## 1L-MoTe2 supported on HfN (100)
ML-r2SCAN+rVV10 results
unrelaxed work of adhesion: 1.43 J/m2

## 1L-MoTe2 supported on Au (100)
ML-r2SCAN+rVV10 results
unrelaxed work of adhesion: 0.86 J/m2

## 1L-SnS supported on Zr (0001)
ML-r2SCAN+rVV10 results
unrelaxed work of adhesion: 4.71 J/m2

## monolayer PbI2 on Au(110)
ML-r2SCAN+rVV10 results
unrelaxed work of adhesion: 0.48 J/m2

## 1L-WSSe (S side down) supported on NiSi2 (111)
ML-r2SCAN+rVV10 results
unrelaxed work of adhesion: 0.35 J/m2

## 1L-ZrS2 supported on Mg (0001)
ML-r2SCAN+rVV10 results
unrelaxed work of adhesion: 1.10 J/m2

## 1L-MoSi2N4 supported on Td-MoTe2
ML-r2SCAN+rVV10 results
unrelaxed work of adhesion: 0.27 J/m2

## monolayer SnS on IrTe2
ML-r2SCAN+rVV10 results
unrelaxed work of adhesion: 0.39 J/m2

## 1L-ZrS3 supported on AuIn2 (111)
ML-r2SCAN+rVV10 results
unrelaxed work of adhesion: 0.45 J/m2

## 1L-PdSe2 supported on Al (100)
ML-r2SCAN+rVV10 results
unrelaxed work of adhesion: 3.68 J/m2

## 1L-MoTe2 supported on ZrTe2
ML-r2SCAN+rVV10 results
unrelaxed work of adhesion: 0.27 J/m2

## 1L-phosphorene supported on Pt (111)
ML-r2SCAN+rVV10 results
unrelaxed work of adhesion: 2.96 J/m2

## monolayer SnS on NbC(100)
ML-r2SCAN+rVV10 results
unrelaxed work of adhesion: 0.76 J/m2

## 1L-GeSe supported on Bi (0001)
ML-r2SCAN+rVV10 results
unrelaxed work of adhesion: 0.40 J/m2

## 1L-ZrSe3 supported on Ag (111)
ML-r2SCAN+rVV10 results
unrelaxed work of adhesion: 1.15 J/m2

## 1L-SnS2 supported on Os (10-10)
ML-r2SCAN+rVV10 results
unrelaxed work of adhesion: 6.84 J/m2

## 1L-WS2 supported on Cu (110)
ML-r2SCAN+rVV10 results
unrelaxed work of adhesion: 0.97 J/m2

## 1L-BiOCl supported on Fe (100)
ML-r2SCAN+rVV10 results
unrelaxed work of adhesion: 0.64 J/m2

## monolayer BiOCl on Cu(100)
ML-r2SCAN+rVV10 results
unrelaxed work of adhesion: 0.47 J/m2

## monolayer MoS2 on Bi(0001)
ML-r2SCAN+rVV10 results
unrelaxed work of adhesion: 0.30 J/m2

## 1L-MoTe2 supported on ZrN (100)
ML-r2SCAN+rVV10 results
unrelaxed work of adhesion: 1.23 J/m2

## monolayer WSSe (Se side down) on Hf(0001)
ML-r2SCAN+rVV10 results
unrelaxed work of adhesion: 1.66 J/m2

## 1L-BiOI supported on Ta (110)
ML-r2SCAN+rVV10 results
unrelaxed work of adhesion: 0.82 J/m2

## 1L-HfSe2 supported on TiN (100)
ML-r2SCAN+rVV10 results
unrelaxed work of adhesion: 0.90 J/m2